Learned estimates of DFT results for real and hypothetical materials (not calculations)

compound, functional, remark, effective work function of the metal on the dielectric [eV]
Ir3Mo deposited on SiO2, ML-r2SCAN meta-GGA, a learned potential made the glass; this method failed a lab check, 4.7
crystalline Y3Hf deposited on ZrO2, ML-r2SCAN meta-GGA, a learned potential made the glass; this method failed a lab check, 3.5
crystalline Pt3Ru deposited on ZrO2, ML-r2SCAN meta-GGA, a learned potential made the glass; this method failed a lab check, 5.1
crystalline Zr3Sr deposited on Al2O3, ML-r2SCAN meta-GGA, a learned potential made the glass; this method failed a lab check, 3.3
TiLu on amorphous Al2O3, ML-r2SCAN meta-GGA, a learned potential made the glass; this method failed a lab check, 3.4
Pb3Sn deposited on Al2O3, ML-r2SCAN meta-GGA, a learned potential made the glass; this method failed a lab check, 4.1
crystalline Pd deposited on Al2O3, ML-r2SCAN meta-GGA, a learned potential made the glass; this method failed a lab check, 5.3
Al3Fe deposited on ZrO2, ML-r2SCAN meta-GGA, a learned potential made the glass; this method failed a lab check, 3.6
Nb3Ni deposited on HfSiO4, ML-r2SCAN meta-GGA, a learned potential made the glass; this method failed a lab check, 4.1
crystalline Rh3Zn deposited on ZrO2, ML-r2SCAN meta-GGA, a learned potential made the glass; this method failed a lab check, 4.7
crystalline NbVN2 on amorphous Al2O3, ML-r2SCAN meta-GGA, a learned potential made the glass; this method failed a lab check, 3.5
crystalline Mg3Ta on amorphous ZrO2 with 2 O/nm² between them, ML-r2SCAN meta-GGA, a learned potential made the glass; this method failed a lab check, 3.5
crystalline Lu3InN4 deposited on ZrO2, ML-r2SCAN meta-GGA, a learned potential made the glass; this method failed a lab check, 3.9
NiSc deposited on ZrO2, ML-r2SCAN meta-GGA, a learned potential made the glass; this method failed a lab check, 3.6
crystalline Nb3TiN4 deposited on Al2O3, ML-r2SCAN meta-GGA, a learned potential made the glass; this method failed a lab check, 3.8
BiW deposited on ZrO2, ML-r2SCAN meta-GGA, a learned potential made the glass; this method failed a lab check, 4.3